Estimated by a model fitted to DFT

Compound	Theory	Remark	W_sep [J m⁻²]
YbHg(110) [Pm-3m] grown on LuRh2(111) [Fd-3m]	surrogate r²SCAN+rVV10	-	3
RhSi(111) [P2_13] grown on Ta2GaC(0001) [P6_3/mmc]	surrogate r²SCAN+rVV10	-	4.8
MoTe2(0001) [P6_3/mmc] grown on BaAgSb(10-10) [P6_3/mmc]	surrogate r²SCAN+rVV10	-	0.5
Pt2Si(101) [I4/mmm] grown on Ti3Ge(110) [I-4]	surrogate r²SCAN+rVV10	-	3.4
GaN(110) [F-43m] grown on AgInTe2(110) [I-42d]	surrogate r²SCAN+rVV10	-	1
Co(10-10) [P6_3/mmc] grown on PtSn(10-10) [P6_3/mmc]	surrogate r²SCAN+rVV10	-	2.8
Pm-3m CuAu3(111) on R-3m Ba3V2O8(0001)	surrogate r²SCAN+rVV10	this method failed a lab check: work of separation	0.5
P-6m2 NbN(10-11) on Fd-3m Si(100)	surrogate r²SCAN+rVV10	this method failed a lab check: work of separation	2.7
WS2(0001) [P6_3/mmc] grown on HfSe2(0001) [P-3m1]	surrogate r²SCAN+rVV10	-	0.3
TaGe2(10-11) [P6_222] grown on LaZn5(0001) [P6/mmm]	surrogate r²SCAN+rVV10	-	2.5
YIr2(111) [Fd-3m] grown on Ti6Ge5(110) [Ibam]	surrogate r²SCAN+rVV10	-	4.3
BaF2(111) [Fm-3m] grown on MgBe2N2(0001) [P-3m1]	surrogate r²SCAN+rVV10	-	0.6
NiSb2(010) [Pnnm] grown on CuInS2(103) [I-42d]	surrogate r²SCAN+rVV10	this method failed a lab check: work of separation	1
Ir(001) coating on B-terminated VB2(0001)	surrogate r²SCAN+rVV10	this method has passed no lab check, and failed one on pairs that react	5.2
Zr5Ge3(10-10) [P6_3/mcm] grown on AlInAs2(112) [P-4m2] [zincblende (110)]	surrogate r²SCAN+rVV10	this method failed a lab check: work of separation	2.5
Im-3m Ra(100) on F-43m ZnS(110)	surrogate r²SCAN+rVV10	this method failed a lab check: work of separation	0.7
Bi2SiO5(100) [Cmc2_1] grown on ZnGa2Se4(100) [I-4]	surrogate r²SCAN+rVV10	-	0.8
FeCo(110) [Pm-3m] grown on TiGa3(112) [I4/mmm]	surrogate r²SCAN+rVV10	-	3.8
Mg2Si(111) [Fm-3m] grown on ZnTe(111)B [F-43m]	surrogate r²SCAN+rVV10	-	1
NiB(111) [Cmcm] grown on NaYS2(10-14) [R-3m]	surrogate r²SCAN+rVV10	this method failed a lab check: work of separation	0.7
Mo2N(001) [I4_1/amd] grown on TiAl(001) [P4/mmm]	surrogate r²SCAN+rVV10	-	4.4
NbP(101) [I4_1md] grown on Mo(110) [Im-3m]	surrogate r²SCAN+rVV10	-	4.3
ScRh3(111) [Pm-3m] grown on Pd2Si(0001) [P-62m]	surrogate r²SCAN+rVV10	-	3.6
ZnS(111)A [F-43m] grown on Bi2O2Se(101) [I4/mmm]	surrogate r²SCAN+rVV10	-	0.6